Crystal; Symmetry; Theory; Remark; Result
amorphous aluminum zirconium oxynitride (Al₀.₇₇Zr₀.₂₃O₁.₃₆₂N₀.₁₆₈); -; ML-r2SCAN+rVV10; a learned potential made the glass; formation energy per atom (E_form) -3.09 eV atom⁻¹
bcc Nb (110) contact on tetragonal ZnGeAs₂ (110); -; ML-r2SCAN+rVV10 with HSE06 band edges; this method failed a lab check; n-SBH 0.44 eV
Ga₆Ir₂Sr₉Zn; P3̄m1, #164; ML-DFT-r2SCAN; -; Drude plasma energy ħΩ_p 2.43 eV
Al₂Fe₂O₃Se₂; I4/mmm, #139; ML-r2SCAN and PBEsol+U; -; static dielectric constant 18.2